Estimated by a model fitted to DFT

Ni<sub>3</sub>C (11-23) on a Ta<sub>2</sub>Si (101) substrate / surrogate r2SCAN+rVV10 / work of interfacial separation 4.8 J m⁻²
ZnGa<sub>2</sub>Te<sub>4</sub> (100) on a monoclinic Ga<sub>2</sub>O<sub>3</sub> (100) substrate / surrogate r2SCAN+rVV10 / work of interfacial separation 0.2 J m⁻²
TaMoN (001) on a PdP<sub>2</sub>O<sub>6</sub> (010) substrate / surrogate r2SCAN+rVV10 (remark: this method failed a lab check: work of separation) / work of interfacial separation 1.6 J m⁻²
Y<sub>3</sub>Ge<sub>5</sub> (001) on a PdHg (101) substrate / surrogate r2SCAN+rVV10 / work of interfacial separation 2 J m⁻²
Fm-3m YPo(100) on P4/nmm AcOBr(001) / surrogate r2SCAN+rVV10 (remark: this method failed a lab check: work of separation) / work of interfacial separation 0.3 J m⁻²
Cr (100) on a Ba<sub>2</sub>SnO<sub>4</sub> (001) substrate / surrogate r2SCAN+rVV10 (remark: this method failed a lab check: work of separation) / work of interfacial separation 0.9 J m⁻²
Sn (101) on a ThN (111) substrate / surrogate r2SCAN+rVV10 / work of interfacial separation 2.6 J m⁻²
BeS (110) on an InP (110) substrate / surrogate r2SCAN+rVV10 / work of interfacial separation 0.3 J m⁻²
Pbcn Rh2O3(010) on I4/mmm Bi2O2Te(112) / surrogate r2SCAN+rVV10 / work of interfacial separation 1.5 J m⁻²
ThRh<sub>3</sub> (100) on a Ra (100) substrate / surrogate r2SCAN+rVV10 / work of interfacial separation 2.5 J m⁻²
Cu<sub>2</sub>SiSe<sub>3</sub> (010) on a CaF<sub>2</sub> (110) substrate / surrogate r2SCAN+rVV10 / work of interfacial separation 0.9 J m⁻²
Si (100) on a SrSe (100) substrate / surrogate r2SCAN+rVV10 / work of interfacial separation 0.6 J m⁻²